Values estimated by a neural network for possibly hypothetical materials (not first-principles results):

Q: What does ML-HSE give for amorphous Si13S57Se30 (remark: a learned potential made the glass)?
A: The predicted energy gap excluding band tails is 2.91 eV.

Task: estimate the ML-r2SCAN with HSE06 band edges result for a vacant O site in monoclinic TlSr2TaO6 (space group P2_1/c) (remark: further charges may be stable).
Answer: (+/0) donor level above the valence band 2.31 eV

Task: estimate the ML-r2SCAN+U result for the (31-2) surface of Ni2As2O7 (space group C2/m) (from the bulk band edges).
Answer: IP 8.16 eV

Task: estimate the ML-r2SCAN+rVV10 result for BaTe3(101) (P-42_1m) covered by Cu2CdGeS4(010) (Pmn2_1) (remark: this method failed a lab check).
Answer: ideal work of separation (W_sep) 0.44 J/m²